Rough figures, taken from calculations and perturbed at random

crystal & system & method & remark & binding energy with the Fermi level at the conduction band's bottom [eV] \\
\hline
corundum (Al2O3) & first-neighbour pair formed by Ge substituting for Al and interstitial H & approximate HSE06 & some electrons of Ge_Al(-3) may be the host's own & 0.24 \\